- Mg(101̄0)/CaZn₂As₂(0001) contact: ML-r2SCAN+rVV10 with HSE06 band edges (remark: this method failed a lab check) n-type Schottky barrier 0.80 eV